Output of a DFT surrogate for real and hypothetical materials:

BeSi3/a-ZrO2 interface
functional: ML-DFT-r2SCAN
remark: a learned potential made the glass
ideal work of separation with unrelaxed surfaces: 2.58 J/m2

Y3Ga/a-ZrO2 interface
functional: ML-DFT-r2SCAN
remark: a learned potential made the glass
ideal work of separation with unrelaxed surfaces: 4.41 J/m2

IrNi/a-SiO2 interface
functional: ML-DFT-r2SCAN
remark: a learned potential made the glass
ideal work of separation with unrelaxed surfaces: 0.70 J/m2

Ru3Os on amorphous SiO2
functional: ML-DFT-r2SCAN
remark: a learned potential made the glass
ideal work of separation with unrelaxed surfaces: 0.87 J/m2

CrZr/a-HfO2 interface, with 2 interfacial O atoms per nm²
functional: ML-DFT-r2SCAN
remark: a learned potential made the glass
ideal work of separation with unrelaxed surfaces: 3.59 J/m2

TiCr on amorphous Al2O3
functional: ML-DFT-r2SCAN
remark: a learned potential made the glass
ideal work of separation with unrelaxed surfaces: 3.55 J/m2

RuAu/a-Al2O3 interface
functional: ML-DFT-r2SCAN
remark: a learned potential made the glass
ideal work of separation with unrelaxed surfaces: 0.53 J/m2

Mo3Al on amorphous HfSiO4
functional: ML-DFT-r2SCAN
remark: a learned potential made the glass
ideal work of separation with unrelaxed surfaces: 1.37 J/m2

crystalline ScPbC2 on amorphous ZrO2
functional: ML-DFT-r2SCAN
remark: a learned potential made the glass
ideal work of separation with unrelaxed surfaces: 2.29 J/m2

Ag3Tl on amorphous Al2O3
functional: ML-DFT-r2SCAN
remark: a learned potential made the glass
ideal work of separation with unrelaxed surfaces: 0.40 J/m2

MoZr/a-ZrO2 interface
functional: ML-DFT-r2SCAN
remark: a learned potential made the glass
ideal work of separation with unrelaxed surfaces: 3.73 J/m2

Ni3La/a-HfO2 interface
functional: ML-DFT-r2SCAN
remark: a learned potential made the glass
ideal work of separation with unrelaxed surfaces: 2.49 J/m2